Machine-learning estimates, not calculations

TaN(10-10) [P-6m2]/ZnF2(110) [P42/mnm] junction by surrogate r²SCAN+rVV10 (remark: this method failed a lab check: work of separation) → W_sep 1 J/m2
Sr(10-11) [P63/mmc]/Os(0001) [P63/mmc] junction by surrogate r²SCAN+rVV10 → W_sep 2.4 J/m2
Ti3AlN(100) [Pm-3m]/TiIr3(100) [Pm-3m] junction by surrogate r²SCAN+rVV10 → W_sep 5.1 J/m2
Na2PtO2(001) [Immm]/BaTe3(100) [P-421m] junction by surrogate r²SCAN+rVV10 → W_sep 0.4 J/m2
TiO2(100) [P42/mnm]/CsHgF3(100) [Pm-3m] junction by surrogate r²SCAN+rVV10 → W_sep 0.9 J/m2
ZrOS(100) [P213]/SrO2(001) [I4/mmm] junction by surrogate r²SCAN+rVV10 → W_sep 1.3 J/m2
P63/mcm Sc5Si3(0001) on R-3m KNdTe2(0001) by surrogate r²SCAN+rVV10 (remark: this method failed a lab check: work of separation) → W_sep 0.7 J/m2
Ni3Sn4(001) [C2/m]/Mg3NF3(100) [Pm-3m] junction by surrogate r²SCAN+rVV10 (remark: this method failed a lab check: work of separation) → W_sep 1 J/m2
IrO2(110) [P42/mnm]/CdTe(110) [F-43m] junction by surrogate r²SCAN+rVV10 (remark: this method failed a lab check: work of separation) → W_sep 1.4 J/m2
P-6m2 NbN(10-10) on Fm-3m LaTe(100) by surrogate r²SCAN+rVV10 → W_sep 2 J/m2
Co(0001)/MnP-structured NiSi(011) by surrogate r²SCAN+rVV10 (remark: this method has passed no lab check, and failed one on pairs that react) → W_sep 3.5 J/m2
NbIr(110) [P4/mmm]/Ba2ZnN2(101) [I4/mmm] junction by surrogate r²SCAN+rVV10 (remark: this method failed a lab check: work of separation) → W_sep 1.9 J/m2